These calculated values have been blurred a little, so none is exact

Q: What does approximate HSE06 give for N on O's site next to Si on Hf's site in HfO2 in Pca21 (remark: some electrons of N_O–Si_Hf(-2) may be the host's own)?
A: The position of the -1/-2 level above the VBM is 5.11 eV.

Q: What does approximate HSE06 give for one Zn atom in place of a host Al atom paired with La occupying one Al site at nearest-neighbour distance in α-Al2O3 in R-3c (remark: La_Al–Zn_Al(+3) may not be converged; the host may rearrange around La_Al–Zn_Al(+3))?
A: The stabilization energy of the pair in La_Al(+2) + Zn_Al(+1) → La_Al–Zn_Al(+3) is 0.28 eV.

Task: estimate the approximate HSE06 result for the nearest-neighbour configuration of Be at a site normally held by Ga and a single Be atom replacing Ga in alpha-GaN.
Answer: association energy for Be_Ga(-1) + Be_Ga(0) → Be_Ga–Be_Ga(-1) 0.32 eV

Task: estimate the approximate HSE06 result for a nearest-neighbor pair of substitutional S on the O sublattice and Ga at a Si site in alpha-quartz SiO2 (remark: Ga_Si–S_O(+3) has rearranged away from the named sites; Ga_Si–S_O(+3) may not be converged).
Answer: +3/+2 charge-state transition energy above the VBM 0.7 eV

Task: estimate the approximate HSE06 result for O on C's site next to a vacancy of C in 3C-SiC in F-43m.
Answer: location of ε(+2/+1) above the valence band edge 1.33 eV